Compound & Symmetry & Case & Method & Remark & Result \\
\hline
melt-quenched amorphous In₂O₃-ZnO-Ga₂O₃ (34.7 mol% ZnO and 7.4 mol% Ga₂O₃, balance In₂O₃) & - & - & ML-DFT (r2SCAN) & a learned potential made the glass & static dielectric constant 15.3 \\
AuB₂O₂₀Sr₇Zn₆ & Amm2 & - & ML-DFT (r2SCAN) & - & formation energy -2.20 eV/atom \\
Mg₂Na₅ & R-3m & - & ML-r2SCAN+rVV10 & - & formation energy 0.06 eV/atom \\
GdO₉Y₅ & C2/m & - & ML-r2SCAN+rVV10 & - & mean electron effective mass 0.76 m_e \\
manganese metal & Fm-3m & isolated Zr impurity & ML-DFT (r2SCAN) & - & heat of solution from its element 0.30 eV \\
lithiophosphate-structured Li₃PO₄(010) covered by TiAl(101) & - & - & ML-r2SCAN+rVV10 with HSE06 band edges & - & electron barrier 3.45 eV \\
HfS₅SnSr & I4₁/amd & - & ML-DFT (r2SCAN) & - & mean electron effective mass 0.39 m_e \\
BrCl₂F₇Sb & Cm & - & ML-hybrid DFT (HSE06) & - & predicted band gap 2.56 eV \\
CaMg₄Rh₂ & P4₂/mnm & - & ML-DFT (r2SCAN) & - & predicted band gap 0.00 eV \\
VS₂/1L-SnSe₂ junction & - & - & ML-r2SCAN+rVV10 & - & unrelaxed work of separation 0.26 J/m² \\
AgAl₇BaSrZn₃ & Cm & - & ML-DFT (r2SCAN) & - & formation energy -0.21 eV/atom \\
CuRuO5 & C2/c & O migration by the interstitial mechanism, path: the easiest & ML-r2SCAN on a learned potential's paths & - & migration barrier 0.84 eV \\
MgMoO₅Si & C2/c & neutral silicon monovacancy (VSi), Si-rich conditions & ML-r2SCAN+U & - & formation energy 7.08 eV \\
melt-quenched amorphous Si₀.₄₆Y₀.₃₃Sc₀.₂₁O₁.₂₄N₀.₃₃ & - & - & ML-DFT (r2SCAN) & a learned potential made the glass & formation energy -2.96 eV/atom \\
Co₁₂Dy₃P₈Sc & P4mm & - & ML-DFT (r2SCAN) & - & plasma frequency 2.57 eV \\
CaLa₆Ni₉Pt₁₈Y₂ & P-3m1 & - & ML-DFT (r2SCAN) & - & phonon-limited resistivity at 300 K 49 μΩ cm \\
Ga₂Hg₃Se₆ & R3 & - & ML-r2SCAN+rVV10 & without LO-TO splitting & highest zone-center phonon frequency 259 cm-1 \\
YIr on Si(111), with segregated Ti & - & - & ML-r2SCAN with HSE06 band edges & this method failed a lab check & electron barrier 0.32 eV \\
N₃Ti₂V & Pnma & (010) slab & ML-DFT-PBEsol & - & work function 3.07 eV \\
junction between GaP and AlₓGa₁₋ₓAs (x = 0.3125) grown on In₀.₁₈₇₅Al₀.₈₁₂₅P(001) & - & - & ML-HSE06+SOC & this method failed a lab check & electron barrier from the first layer into the second 0.17 eV \\
junction between β-(AlₓGa₁₋ₓ)₂O₃ (x = 0.25) and β-Al₀.₇₅In₀.₅Ga₀.₇₅O₃ grown on β-AlGaO₃(010) & - & - & an ML model of a dielectric-dependent hybrid+SOC & this method failed a lab check & hole barrier from the first layer into the second -0.05 eV \\
Se₃TeZn₄ & P-43m & oxygen replacing tellurium (OTe), growth conditions most conducive to defect formation & ML-r2SCAN+rVV10 with HSE06 band edges & further charges may be stable & formation energy with Fermi level in mid gap 1.00 eV \\
CaBr3Ir5 & R-3m & - & ML-DFT (r2SCAN) & - & predicted band gap 0.00 eV \\
orthorhombic Mg₂SiO₄(100)/cubic Si(100), coincidence cell 3 & - & - & ML-r2SCAN+rVV10 with HSE06 band edges & - & valence offset (film less substrate) -3.71 eV \\